At the ML-DFT-r2SCAN level, hexagonal Pt3Cu2AuAl3 (space group P-62m) shows a permittivity at 633 nm (ε2) of 17.7.

According to ML-DFT-r2SCAN, orthorhombic Ca3InSn3 (space group Cmmm) has a permittivity at 633 nm (ε2) of 19.2.

At the ML-DFT-r2SCAN level, monoclinic Co5C2 (space group C2/c) shows a permittivity at 633 nm (ε2) of 24.9.

At the ML-DFT-r2SCAN level, ScZr2Os2 (space group Cmcm) shows a permittivity at 633 nm (ε2) of 24.9.

At the ML-DFT-r2SCAN level, monoclinic Fe2Co3 (space group C2/m) shows a permittivity at 633 nm (ε2) of 16.6.

According to ML-DFT-r2SCAN, Lu3Ge4 (space group Pmm2) has a permittivity at 633 nm (ε2) of 19.4.

At the ML-DFT-r2SCAN level, tetragonal Ca8SbAsAu3F3 (space group I-42d) shows a permittivity at 633 nm (ε2) of 7.2.

According to ML-DFT-r2SCAN, tetragonal SrPd4BiAs2 (space group P4/mmm) has a permittivity at 633 nm (ε2) of 11.8.

According to ML-DFT-r2SCAN, trigonal Te9Ir2Pt2Rh2 (space group P-31m) has a permittivity at 633 nm (ε2) of 21.3.

At the ML-DFT-r2SCAN level, tetragonal CaSc5Nb4Ni6Sn2 (space group P4/mmm) shows a permittivity at 633 nm (ε2) of 20.4.

At the ML-DFT-r2SCAN level, hexagonal Nb4InN2Bi (space group P-6m2) shows a permittivity at 633 nm (ε2) of 21.9.

According to ML-DFT-r2SCAN, tetragonal Sc3CoTc2Sn3 (space group P4/mnc) has a permittivity at 633 nm (ε2) of 18.4.

At the ML-DFT-r2SCAN level, tetragonal Ta2Al16GaNi2 (space group I4/mmm) shows a permittivity at 633 nm (ε2) of 34.5.

According to ML-DFT-r2SCAN, Sc4MgZnIn2 (space group R-3m) has a permittivity at 633 nm (ε2) of 22.0.

At the ML-DFT-r2SCAN level, orthorhombic ScMg2Ir2 (space group Cmmm) shows a permittivity at 633 nm (ε2) of 19.6.

According to ML-DFT-r2SCAN, tetragonal LaPt9Al2 (space group P4/mmm) has a permittivity at 633 nm (ε2) of 30.2.